ML estimates for real and hypothetical materials (not simulated directly).

ML-r²SCAN+rVV10 run on ScZr5Cu8Zn2 [P4/mmm] finished: bulk modulus = 129 GPa
ML-r²SCAN run on Y4Cr2Te5AuSe3 [Amm2] finished: bulk modulus = 57 GPa